Estimated by a model fitted to DFT

| compound | symmetry | case | method | remark | result |
|---|---|---|---|---|---|
| tetragonal SrTiO3 | I4/mcm, tetragonal | complex formed by a Se-for-O substitution and an As-for-O substitution | surrogate HSE06 | - | binding energy (positive if they attract) (between neutral defects) 0.32 eV |
| InGaZnO4 | P2/m, monoclinic | complex formed by vanadium at an interstitial site and an O-on-Zn antisite, an ordered alloy | estimated HSE06 | shallow levels aren't counted | transition level above valence band (+1/0) 2.66 eV |
| bixbyite Sc2O3 | - | complex formed by an Y-for-Sc substitution and a Li-for-Sc substitution | ML-HSE06 | - | binding energy (positive if they attract) (Fermi level at the conduction band's bottom) 0.2 eV |
| monoclinic HfO2 | P21/c | Ta on Hf's site next to W on Hf's site | ML-estimated HSE06 | - | binding energy (positive if they attract) (Ta_Hf(+1) + W_Hf(+1) → Ta_Hf–W_Hf(+2)) -0.12 eV |